Output of a DFT surrogate (not simulated directly):

Within ML-r2SCAN+rVV10, Li2CaSiTe4 in I-42m is found to have an estimated smallest direct gap including spin–orbit coupling (SOC) of 1.30 eV.
The (001) face of Ca2AsO3N in Pnma was studied in ML-r2SCAN, where its directionally averaged tensile surface stress equals 0.33 N/m.
Rh4MgY2Si3 in P-4m2 was studied in ML-r2SCAN, where its binding energy per atom relative to free atoms (SOC included) equals 5.48 eV per atom.
Within ML-r2SCAN, Cu3Ca5 in Pnnm is found to have an interband imaginary permittivity ε″ at 0.5 eV of 81.